Estimated by a model fitted to DFT

1. fluorite CaF2, single H interstitial adjacent to C occupying one Ca site: ML-estimated HSE06 pair binding energy at total charge +1 3.07 eV
2. Hf0.5Zr0.5O2 in hafnia's polar orthorhombic form, with Hf and Zr in alternate (001) planes, Be on Hf's site next to a vacancy of Zr: estimated HSE06 (remark: shallow levels aren't counted) transition level above valence band (0/-1) 1.46 eV
3. 4H-SiC [P63mc], nearest-neighbor pair of a F atom at an interstitial site and a Mg atom occupying a Si site: ML-predicted HSE06 defect-pair binding energy for Mg_Si(-1) + F_i(+1) → Mg_Si–F_i(0) 2.03 eV
4. diamond, Ge in place of one C atom paired with interstitial Be: estimated HSE06 charge-conserving binding energy for Ge_C(0) + Be_i(+1) → Ge_C–Be_i(+1) -0.12 eV
5. SiGe, ordered as zinc blende (the real alloy is random), nearest-neighbour configuration of one O atom in place of a host Si atom and a vacant Si site: ML-predicted HSE06 pair binding energy for a Fermi level at mid-gap 1.37 eV
6. monoclinic HfO2, substitutional N on the O sublattice paired with N replacing an O atom: ML-HSE06 (remark: shallow levels aren't counted) transition level above valence band (+1/-2) 2.59 eV
7. wurtzite GaN [P63mc], 1NN complex of S on the N sublattice with an extra Cl atom between lattice sites: ML-HSE06 (remark: shallow levels aren't counted) location of ε(+1/0) above the valence band edge 1.96 eV
8. monoclinic ZrO2, single Sr atom replacing Zr adjacent to Ni occupying one Zr site: ML-predicted HSE06 binding energy associated with Ni_Zr(-1) + Sr_Zr(-2) → Ni_Zr–Sr_Zr(-3) 0.24 eV
9. α-quartz SiO2, N_O-Se_O pair: ML-predicted HSE06 (remark: shallow levels aren't counted) +3/+2 thermodynamic level (from VBM) 0.11 eV
10. tetragonal SrTiO3, sulfur in place of one oxygen atom beside an iron atom occupying a titanium site: ML-estimated HSE06 complex binding energy for total charge +7 0.18 eV
11. cubic Sc2O3 [Ia-3], Y on the Sc site beside Cl at an O site: estimated HSE06 neutral-state association energy 0.26 eV
12. h-BN [P63/mmc], La at a B site paired with Sr replacing a B atom: ML-estimated HSE06 (remark: shallow levels aren't counted) thermodynamic charge transition level (-1/-2) from the valence band 5.46 eV